According to ML-DFT-r2SCAN, Pt3Cr in contact with a-ZrO2 (remark: a learned potential made the glass; this method failed a lab check) has an effective work function of 4.81 eV. At the ML-DFT-r2SCAN level, crystalline Hf3PtC4 in contact with a-SiO2 (remark: a learned potential made the glass; this method failed a lab check) shows an effective work function of 4.20 eV. At the ML-DFT-r2SCAN level, largely disordered Zr3Zn on amorphous ZrO2 (remark: a learned potential made the glass; this method failed a lab check) shows an effective work function of 3.65 eV. According to ML-DFT-r2SCAN, crystalline MoTaN2 on amorphous HfSiO4 (remark: a learned potential made the glass; this method failed a lab check) has an effective work function of 4.95 eV. At the ML-DFT-r2SCAN level, crystalline Mg3PtN4 in contact with a-HfSiO4, with 4.5 interfacial O atoms per nm² (remark: a learned potential made the glass; this method failed a lab check) shows an effective work function of 4.60 eV. At the ML-DFT-r2SCAN level, ZrAl in contact with a-Al2O3 (remark: a learned potential made the glass; this method failed a lab check) shows an effective work function of 3.74 eV. At the ML-DFT-r2SCAN level, crystalline Pd in contact with a-HfO2, with 7 interfacial O atoms per nm² (remark: a learned potential made the glass; this method failed a lab check) shows an effective work function of 6.35 eV. According to ML-DFT-r2SCAN, crystalline Hf3TaN4 in contact with a-Al2O3, with 2 interfacial O atoms per nm² (remark: a learned potential made the glass; this method failed a lab check) has an effective work function of 4.51 eV.